ML-GGA-PBEsol predicts that GeIrGa (space group P-62m) has an intrinsic resistivity at 300 K of 35.9 micro-ohm cm.
ML-r²SCAN gives Be₂MgSe₃ (space group F-43m) a κ_L (avg., isotopically pure, 300 K, r2SCAN-BTE) of 26.1 W m-1 K-1.
ML-r²SCAN gives SiGe₂Se₂O₁₀ (space group P-1) a shear modulus of 44.5 GPa.
ML-HSE06 predicts that C13H19NO4S (space group P21) has an estimated band gap of 5.31 eV.